Formula, Space group, System, Method, Remark, Result
hexagonal Fe17Si3Ge8Ir3, "P6_3/mmc, hexagonal", -, ML-DFT-r2SCAN, -, vibrational free energy (1000 K) -349 meV/atom
K2Ba2MgTl4I12, P63/m, -, ML-r²SCAN+rVV10 shifted to the HSE06 gap, -, birefringence at 589 nm 0.04
monoclinic Sm4O9B2, "P2_1/c, monoclinic", -, ML-DFT-r2SCAN, -, hole density of states mass 9 m_e
Li3HoCl6, P21/c, -, ML-r²SCAN+rVV10, -, vibrational free energy (50 K) 32 meV/atom
monoclinic C10H10N6O, "C2/c, monoclinic", -, ML-r²SCAN+rVV10 shifted to the HSE06 gap, -, onset of direct absorption at 1 per μm 4.0 eV
tetragonal PtMn4W5, "P4/mmm, tetragonal", -, ML-DFT-r2SCAN, -, elastic constant (C66) 105 GPa
tetragonal Cu7LiSi4S12, "I-42m, tetragonal", -, ML-r²SCAN+rVV10 and r²SCAN, -, strongest infrared line's intensity 1863 km/mol
triclinic MnTlKO3, "P-1, triclinic", -, ML-r²SCAN+U, -, hole density of states mass 8 m_e
YCu3Ga2, Cmmm, -, ML-DFT-r2SCAN, -, states at Fermi level 0.34 per eV per atom
melt-quenched amorphous W68Si21B11 (at.%), -, -, ML-DFT-r2SCAN, a learned potential made the glass, mean bond length 2.74 Å
Li2Ti2Ag4Hg2Se5S4, P-1, -, ML-DD-r²SCANH with spin-orbit coupling, -, excess of the least direct gap over the band gap by DD-r2SCANH 0.20 eV
Cr2InS4, C2/m, -, ML-DFT-r2SCAN, -, distance to the next valence band of its spin 0.40 eV
monoclinic ZrBa2Te2S2, "P2_1/m, monoclinic", at 300 kelvin, ML-r²SCAN+rVV10, -, lattice thermal conductivity in 100 nm grains 1.0 W/(m K)
Ca8Sc3InAg4Se16, I41/amd, -, ML-r²SCAN+rVV10 and r²SCAN, -, mean longitudinal polar phonon 26 meV
tetragonal Au5ScY4, "P4/mmm, tetragonal", -, ML-DFT-r2SCAN, -, states at the Fermi level 0.53 per eV per atom
Sc8OsV7O32, C2, -, ML-DFT-r2SCAN, -, distance to the next valence band of its spin 0.28 eV